Predictions of a model fitted to DFT for real and hypothetical materials (not simulated directly).

* As₃K₅Sn in #14: ML-r2SCAN+rVV10 bulk modulus B0 20 GPa
* H₄I₂Sn₆Te₃ in #167: ML-HSE predicted bandgap energy 1.1 eV